ML-r²SCAN+rVV10 predicts that KScBr3 (R-3m) has an E_coh of 3.7 eV atom⁻¹.